## Sm4Ga3Ag3Se6O32 (space group C2/m)
ML-r2SCAN+U and HSE06 results
high-frequency dielectric constant ε<sub>∞</sub>: 3.7

## Na<sub>2</sub>KTiF<sub>6</sub> (space group P2<sub>1</sub>/c)
ML-HSE06, on the structure from r2SCAN+U results
high-frequency dielectric constant ε<sub>∞</sub>: 2.0